Neural-network predictions.

## BaLi18Ge2O17 (P2/c)
ML-r2SCAN meta-GGA results
total (electronic + ionic) dielectric constant: 11.4

## Sb (R-3m), dilute Si solute
ML-r²SCAN+rVV10 results
ΔH_sol (elemental solute reference): 0.69 eV

## Ge₁₄H₂₈CuN₂O₁₂ (P1̄, no. 2)
ML-HSE06 hybrid DFT results
predicted band-gap energy: 3.31 eV

## Sc2TeSe2 (C2)
ML-r²SCAN+rVV10 results
bulk modulus K: 48.8 GPa

## amorphous SiO2/HfO2 with an oxide layer of 75% Sm and 25% Y
ML-r2SCAN meta-GGA results
remark: a learned potential made the glass; this method failed a lab check; the HfO2 is largely crystalline
Vth change: -0.477 V

## YVO₄ (I4₁/a, no. 88), F substitutional on O
ML-r²SCAN with HSE06 band edges results
remark: further charges may be stable
transition level ε(+/0) measured from the VBM: 2.79 eV

## a-ZrO₂ with a Ni₃Co metal gate
ML-r2SCAN meta-GGA results
remark: a learned potential made the glass; this method failed a lab check
effective workfunction Φ_eff: 4.38 eV

## FeTiN₂(111) (Fd3̄m, no. 227)
ML-r2SCAN meta-GGA results
WF: 3.71 eV

## interface between Hf₂Si and AlGaAs₂(001)
ML-r²SCAN with HSE06 band edges results
remark: this method failed a lab check
n-type Schottky barrier height: 0.81 eV

## YBO2S (P21/m)
ML-HSE06 hybrid DFT results
predicted band-gap energy: 4.06 eV

## BaRh₂O₄ (Pnma, no. 62), neutral vacancy on the O sublattice, O-rich regime
ML-r2SCAN meta-GGA results
energy of formation: 3.15 eV

## a-SiO₂/a-HfO₂ heterostructure with a ternary oxide interlayer of 75 cation% V and 25 cation% Gd
ML-r2SCAN meta-GGA results
remark: a learned potential made the glass; this method failed a lab check; the HfO2 is largely crystalline
Vth change: -0.240 V

## bilayer MnSbSe3
ML-r²SCAN+rVV10 results
remark: this method failed a lab check
work of separation: 0.360 J m⁻²

## Cd₂CoF₆(0001) (P3̄1m, no. 162)
ML-r²SCAN+rVV10 results
surface energy σ: 0.60 J m⁻²

## NaI(101̄0) (P3̄m1, no. 164), from the bulk band edges
ML-HSE06 hybrid DFT results
valence band maximum below the vacuum level: 6.39 eV

## amorphous Sn44In32Si24 oxide
ML-r2SCAN meta-GGA results
remark: a learned potential made the glass
static relative permittivity: 12.3

## Na₂TlScNb₂O₆(0001) (P6₃/mmc, no. 194)
ML-r2SCAN meta-GGA results
surface energy σ: 0.61 J m⁻²

## Ti₅Al₃C(101̄0) (P6₃/mcm, no. 193)
ML-r2SCAN meta-GGA results
surface energy σ: 1.96 J m⁻²

## rhombohedral ScF₃(101̄4) (R3̄c, no. 167), from the bulk band edges
ML-r2SCAN meta-GGA results
valence band maximum below the vacuum level: 11.18 eV

## La₂O₂(TiO₃) (P4₂/m, no. 84)
ML-G0W0 with spin-orbit coupling results
predicted band-gap energy: 5.45 eV

## Ga₃AlN₄ (Cm, no. 8), antisite N on the Al sublattice
ML-HSE06 hybrid DFT results
remark: further charges may be stable
transition level ε(+/0) measured from the VBM: 1.97 eV

## Cs₂CaGeCl₆ (Fm3̄m, no. 225)
ML-r2SCAN meta-GGA results
predicted band-gap energy: 4.19 eV

## K₄Sc₆Al₄O₁₇ (Cm, no. 8)
ML-r2SCAN meta-GGA results
predicted band-gap energy: 4.34 eV

## a-SiO₂ with a Lu₃Sr metal gate
ML-r2SCAN meta-GGA results
remark: a learned potential made the glass
work of adhesion Wad for rigid separation: 3.21 J m⁻²